Estimates for ideal, clean interfaces

compound, theory, remark, result
Pnma ZrGe(001)/Cccm SrGa2Te4(110) interface, ML-estimated r2SCAN+rVV10, this method failed a lab check: work of separation, separation work 1.17 J/m2
P4/nmm ZrSiS(001)/I-4 Cu2ZnSnS4(100) interface, ML-estimated r2SCAN+rVV10, this method failed a lab check: work of separation, separation work 0.32 J/m2
Pm-3m FeNi3(110)/Fm-3m Pt(111) interface, ML-estimated r2SCAN+rVV10, -, separation work 4.86 J/m2
I-42d CaGeN2(001)/F-43m SiGe(110) interface, ML-estimated r2SCAN+rVV10, -, separation work 2.05 J/m2
Pm-3m Sc3InN(110)/R-3c LaAlO3(10-14) interface, ML-estimated r2SCAN+rVV10, this method failed a lab check: work of separation, separation work 1.64 J/m2
P21/c Pd7Se2(001)/Cmc21 MoP2(021) interface, ML-estimated r2SCAN+rVV10, -, separation work 2.42 J/m2
C2/m TaTe2(20-1)/P4/mbm Nb3Si2(110) interface, ML-estimated r2SCAN+rVV10, -, separation work 1.85 J/m2
I4/mmm TiAl3(101)/Pm-3m LiTl(110) interface, ML-estimated r2SCAN+rVV10, -, separation work 1.89 J/m2
CuZn(110) in contact with TaN-terminated ε-TaN-structured TaN(11−21), ML-estimated r2SCAN+rVV10, "this method has passed no lab check, and failed one on pairs that react", ideal work of separation (W_sep) 2.47 J/m2
R3m BaTiO3(11-20) on Fm-3m CeO2(110), ML-estimated r2SCAN+rVV10, -, separation work 1.57 J/m2
Amm2 KNbO3(100)/P4/nmm PrOCl(001) interface, ML-estimated r2SCAN+rVV10, -, separation work 0.33 J/m2
Fm-3m ScSb(100)/Pm-3m YPd3(110) interface, ML-estimated r2SCAN+rVV10, -, separation work 2.6 J/m2
Rh(111) on TiSi2(111) (C54 structure), ML-estimated r2SCAN+rVV10, "this method has passed no lab check, and failed one on pairs that react", ideal work of separation (W_sep) 4.55 J/m2
P63/mmc Zr3Al3C5(0001)/P63/mmc InGaO3(10-10) interface, ML-estimated r2SCAN+rVV10, this method failed a lab check: work of separation, separation work 2.56 J/m2
P4/mmm BaNb4O6(100)/I41md NbP(001) interface, ML-estimated r2SCAN+rVV10, -, separation work 3.44 J/m2
P63/mmc Ru(10-10)/P21/c MoO2(10-1) interface, ML-estimated r2SCAN+rVV10, -, separation work 2.38 J/m2
R-3m LiPb(10-11)/Pnnm OsSb2(101) interface, ML-estimated r2SCAN+rVV10, this method failed a lab check: work of separation, separation work 1.56 J/m2
P42/mnm CoF2(101)/I-42d CaGeN2(101) interface, ML-estimated r2SCAN+rVV10, -, separation work 1.73 J/m2
Pm-3m RuAl(111)/C2/m Hf2Te(001) interface, ML-estimated r2SCAN+rVV10, -, separation work 2.79 J/m2
Pm-3m ThRh3(100)/Imm2 Cu2GeTe3(010) interface, ML-estimated r2SCAN+rVV10, -, separation work 2.83 J/m2
Cmcm NiB(111)/P6/mmm TaB2(10-12) interface, ML-estimated r2SCAN+rVV10, -, separation work 3.59 J/m2
P6/mmm NdGa2(10-12)/I-42d CuInSe2(110) interface, ML-estimated r2SCAN+rVV10, this method failed a lab check: work of separation, separation work 1.69 J/m2
Ccce AuSn4(001)/P-3m1 CaMg2As2(0001) interface, ML-estimated r2SCAN+rVV10, this method failed a lab check: work of separation, separation work 0.78 J/m2
Pnma K2SO4(100)/P-3m1 Ba5Nb4O15(0001) interface, ML-estimated r2SCAN+rVV10, -, separation work 0.81 J/m2
P-6m2 NbN(10-10) on C2/m BiSe2(100), ML-estimated r2SCAN+rVV10, this method failed a lab check: work of separation, separation work 0.53 J/m2
P63/mmc Ta2AlC(0001)/Fm-3m SrO(100) interface, ML-estimated r2SCAN+rVV10, this method failed a lab check: work of separation, separation work 1.16 J/m2
P42/n Nb3Si(100)/Pm-3m Cu3Au(100) interface, ML-estimated r2SCAN+rVV10, -, separation work 3.7 J/m2
Fm-3m LuS(100)/F-43m GaN(110) interface, ML-estimated r2SCAN+rVV10, this method failed a lab check: work of separation, separation work 1.72 J/m2
P63/mcm Mn5Ge3(10-10) on P63/mmc Ti(0001), ML-estimated r2SCAN+rVV10, -, separation work 3.87 J/m2
P63/mmc Tc(10-11)/I23 Bi12GeO20(110) interface, ML-estimated r2SCAN+rVV10, this method failed a lab check: work of separation, separation work 2.43 J/m2
Pm-3m LaMg(110)/P63/mmc Hf(10-11) interface, ML-estimated r2SCAN+rVV10, -, separation work 2.4 J/m2
R32 Ni3S2(10-11)/P212121 BeO2H2(001) interface, ML-estimated r2SCAN+rVV10, this method failed a lab check: work of separation, separation work 0.38 J/m2